| Compound | Symmetry | Method | Remark | ω_max(Γ) [cm-1] |
|---|---|---|---|---|
| Zr(CO₃)₂ | Cm | ML-r2SCAN | without LO-TO splitting | 1624 |